Crystal, Symmetry, Case, Theory, Remark, (+1/0) charge transition level above the VBM [eV]
AgCu2PSe4, "I-42m, tetragonal", Cu-site Cr, ML-hybrid DFT (HSE06), further charges may be stable, 0.7
ErCrO4I, P21/c, I on O's site, ML-r²SCAN with HSE06 band edges, further charges may be stable; 4f levels left out, 0.8
alphaII-VO(PO4), -, vanadium-site Mo, ML-r²SCAN+rVV10 with HSE06 band edges, further charges may be stable, 2.1
ordered ZrSe0.5S1.5, "C2/m, monoclinic", Zr-site Nb, ML-hybrid DFT (HSE06), further charges may be stable, 0.9
Bi2MgSnO6, "R3, rhombohedral", missing O atom, ML-DD-RSH-CAM, further charges may be stable, 3.0
Mg2VN3, "Cmc2_1, orthorhombic", H interstitial, ML-r²SCAN with HSE06 band edges, further charges may be stable, 2.3
Ca2ZrTiO6, P4mm, O vacancy, ML-DD-RSH-CAM, further charges may be stable, 5.0
FeTaO4, "P2/c, monoclinic", Ta self-interstitial, ML-DD-RSH-CAM, further charges may be stable, 4.0
Ca3TaSe3, "Cmcm, orthorhombic", Se-site F, ML-r²SCAN with HSE06 band edges, further charges may be stable, 0.6
Ba4Sn3O10, "I4/mmm, tetragonal", Ba-site U, ML-hybrid DFT (HSE06), further charges may be stable, 3.2
CdGa4As4Se, R3m, Si on Ga's site, ML-hybrid DFT (HSE06), further charges may be stable, 1.1
CuInZrSe3, "Cmcm, orthorhombic", Se-site Cl, ML-r²SCAN with HSE06 band edges, further charges may be stable, 0.8
YAsCO4, "P3, trigonal", H interstitial, ML-hybrid DFT (HSE06), further charges may be stable, 2.4
Sr2Zn2O2SeS, P3m1, In on Zn's site, ML-r²SCAN with HSE06 band edges, further charges may be stable, 2.6
BaAl4O7, Pmn21, Pd on Al's site, ML-hybrid DFT (HSE06), further charges may be stable, 1.6
Rb3Sr6PaSn2Se12, "P4_2/mmc, tetragonal", Rb self-interstitial, ML-hybrid DFT (HSE06), further charges may be stable, 1.4
ZnTaO3F, "P-1, triclinic", Zn-site Gd, ML-r²SCAN with HSE06 band edges, further charges may be stable; 4f levels left out, 5.1
RbNaScF5, "C2/c, monoclinic", missing F atom, ML-DD-RSH-CAM, further charges may be stable, 9.0
NiO2, "P-3m1, trigonal", H interstitial, ML-r²SCAN+rVV10 with HSE06 band edges, further charges may be stable, 1.7
CsNb3O8, "Cmcm, orthorhombic", Nb-site P, ML-r²SCAN with HSE06 band edges, further charges may be stable, 1.4
CsNbWN4, R-3m, N vacancy, ML-hybrid DFT (HSE06), further charges may be stable, 2.2
Cd2ZnSe3, "Imm2, orthorhombic", Se-site F, ML-hybrid DFT (HSE06), further charges may be stable, 1.7
ZnRh2O4, "Fd-3m, cubic", Li interstitial, ML-DD-RSH-CAM, further charges may be stable, 3.3
Hg2CdMgS4, I-42m, In on Cd's site, ML-DD-RSH-CAM, further charges may be stable, 2.2